Estimated by a model fitted to DFT

Calculations on Pt2Ge3(201) [Pnma] covered by Pd2Ge(10-10) [P-62m] with surrogate r2SCAN+rVV10 yield a work of separation of 2.5 J/m². With surrogate r2SCAN+rVV10, we obtain for CuInSe2(101) [I-42d] covered by MgH2(100) [P42/mnm] a work of separation of 0.6 J/m². Calculations on RbHoSe2(10-11) [R-3m] covered by CuAl2(110) [I4/mcm] with surrogate r2SCAN+rVV10 (remark: this method failed a lab check: work of separation) yield a work of separation of 0.7 J/m². With surrogate r2SCAN+rVV10, we obtain for Na3AgO2(001) [Ibam] covered by PdGa(100) [P213] (remark: this method failed a lab check: work of separation) a work of separation of 0.9 J/m². With surrogate r2SCAN+rVV10, we obtain for Pmc21 AlGaN2(110) [wurtzite (10-10)] on Pna21 ZnSiN2(100) a work of separation of 4.5 J/m². Calculations on R-3m B6P(10-11) on P213 FeSi(110) with surrogate r2SCAN+rVV10 yield a work of separation of 3.7 J/m². Calculations on BaPdS2(010) [Cmcm] covered by ScPd3(110) [Pm-3m] with surrogate r2SCAN+rVV10 (remark: this method failed a lab check: work of separation) yield a work of separation of 1.7 J/m². With surrogate r2SCAN+rVV10, we obtain for AlF3(10-14) [R-3c] covered by NbIr(100) [P4/mmm] (remark: this method failed a lab check: work of separation) a work of separation of 1.3 J/m². Calculations on ScAl3C3(10-12) [P63/mmc] covered by NbAs(001) [I41md] with surrogate r2SCAN+rVV10 (remark: this method failed a lab check: work of separation) yield a work of separation of 3.9 J/m². With surrogate r2SCAN+rVV10, we obtain for BN(110) (zinc blende structure) covered by Pd(001) (remark: this method failed its lab check) a work of separation of 1.9 J/m². Calculations on Ba2MgWO6(100) [Fm-3m] covered by Li(100) [Im-3m] with surrogate r2SCAN+rVV10 (remark: this method failed a lab check: work of separation) yield a work of separation of 1.5 J/m². Calculations on I4/mcm Ta2Ni(110) on Pm-3m RuAl(100) with surrogate r2SCAN+rVV10 yield a work of separation of 6.9 J/m². Calculations on SnSe2(0001) [P-3m1] covered by CoF2(110) [P42/mnm] with surrogate r2SCAN+rVV10 yield a work of separation of 0.3 J/m². With surrogate r2SCAN+rVV10, we obtain for BaWO4(112) [I41/a] covered by MgSe(100) [Fm-3m] a work of separation of 0.7 J/m². Calculations on GaP(110) [F-43m] covered by Sr2Nb5O9(001) [P4/mmm] with surrogate r2SCAN+rVV10 (remark: this method failed a lab check: work of separation) yield a work of separation of 0.9 J/m². With surrogate r2SCAN+rVV10, we obtain for Pd7Se4(010) [P21212] covered by Ba3SnO(100) [Pm-3m] a work of separation of 2.2 J/m².